Surrogate-model predictions for known or invented materials

Crystal	Theory	Remark	Shift in threshold voltage [V]
amorphous SiO2/HfO2 with an oxide layer of 50% Dy and 50% Gd	ML-r2SCAN	a learned potential made the glass; this method failed a lab check; the HfO2 is largely crystalline	-0.42
a-SiO2/a-HfO2 heterostructure with a ternary oxide interlayer of 50 cation% Ce and 50 cation% Po	ML-r2SCAN	a learned potential made the glass; this method failed a lab check; the HfO2 is largely crystalline	-0.71
amorphous SiO2/HfO2 with an oxide layer of 50% Ge and 50% Ga	ML-r2SCAN	a learned potential made the glass; this method failed a lab check; the HfO2 is largely crystalline	0.06
amorphous SiO2/HfO2 gate stack with NbO_x dipole layer	ML-r2SCAN	a learned potential made the glass; this method failed a lab check; the HfO2 is largely crystalline	-0.24
amorphous SiO2/HfO2 with an oxide layer of 50% Be and 50% Sn	ML-r2SCAN	a learned potential made the glass; this method failed a lab check; the HfO2 is largely crystalline	0.02
a-SiO2/a-HfO2 heterostructure with a ternary oxide interlayer of 75 cation% Pm and 25 cation% La	ML-r2SCAN	a learned potential made the glass; this method failed a lab check; the HfO2 is largely crystalline	-0.58
amorphous SiO2/HfO2 with an oxide layer of 75% Lu and 25% Th	ML-r2SCAN	a learned potential made the glass; this method failed a lab check; the HfO2 is largely crystalline	-0.26
a-SiO2/a-HfO2 heterostructure with a ternary oxide interlayer of 75 cation% Sr and 25 cation% P	ML-r2SCAN	a learned potential made the glass; this method failed a lab check; the HfO2 is largely crystalline	-0.94
a-SiO2/a-HfO2 heterostructure with a ternary oxide interlayer of 50 cation% B and 50 cation% Tl	ML-r2SCAN	a learned potential made the glass; this method failed a lab check; the HfO2 is largely crystalline	-0.92
a-SiO2/a-HfO2 heterostructure with a ternary oxide interlayer of 75 cation% W and 25 cation% Dy	ML-r2SCAN	a learned potential made the glass; this method failed a lab check; the HfO2 is largely crystalline	-0.20
a-SiO2/a-HfO2 heterostructure with a ternary oxide interlayer of 75 cation% Li and 25 cation% Sc	ML-r2SCAN	a learned potential made the glass; this method failed a lab check; the HfO2 is largely crystalline	-0.72
a-SiO2/a-HfO2 heterostructure with a ternary oxide interlayer of 75 cation% V and 25 cation% Dy	ML-r2SCAN	a learned potential made the glass; this method failed a lab check; the HfO2 is largely crystalline	-0.21